Estimates, from a fitted model

At room temperature, HoSbPt has an ML-estimated band gap of 0.40 electron volts. At room temperature, Cu3NbS3.71Se0.29 has an ML-estimated band gap of 2.4 electron volts. At room temperature, Cs2SnI5.48Br0.52 has an ML-estimated band gap of 1.2 electron volts. At room temperature, Rb6Zr3Hg3Te2Cl20 has an ML-estimated band gap of 2.4 electron volts. At room temperature, YbGdS3 has an ML-estimated band gap of 2.5 electron volts. At room temperature, SrFeSiSe4 has an ML-estimated band gap of 1.7 electron volts. At room temperature, CsInO12Cl4 has an ML-estimated band gap of 7.4 electron volts. At room temperature, Sr3Tm0.02Y0.98B3O9 (R-3, no. 148) has an ML-estimated band gap of 6.3 electron volts. At room temperature, C0.98N0.02 has an ML-estimated band gap of 4.2 electron volts. At room temperature, Tl0.75Rb0.25GaTe2 has an ML-estimated band gap of 1.1 electron volts. At room temperature, CuIn0.75Ga0.25Te2 (I-42d, no. 122) has an ML-estimated band gap of 1.0 electron volts. At room temperature, GdMoO4 has an ML-estimated band gap of 2.6 electron volts.